ML estimates

ML-r²SCAN predicts that Pt4Pb2S3O9 (Pbcn) has an ε_elec from r2SCAN of 6.68.
ML-r²SCAN gives tetragonal MgTi3Zn2Ga10 intermetallic (P4/mmm) an estimated bandgap of 0.00 eV.
ML-r²SCAN predicts that monoclinic Cr2Ge2NiZr2 (C2/m) has a Drude plasma energy ħΩ_p of 1.93 eV.
an ML model of a learned potential predicts that melt-quenched amorphous Si0.55Y0.36Ti0.09O0.968N0.568 has a ρ of 3.81 g/cc.
ML-evGW0 gives monoclinic Li2O8Rh2SnTi (P21/m) an estimated bandgap of 3.15 eV.
ML-r2SCAN+U predicts that monoclinic BaCl2MnO12W (P2/c) has a mean linear CTE at room temperature of 18.6 ppm/K.
ML-r²SCAN gives a neutral missing Hf atom in tetragonal MgHfGa6 intermetallic (P4/mmm) (Hf-rich) a formation enthalpy of 1.76 eV.
an ML model of the study of adsorption in HSE06 (starting from r2SCAN's structures) gives the (111) surface of Hg5Se2 (C2/c) a C adsorption energy (HSE06) of 4.78 eV.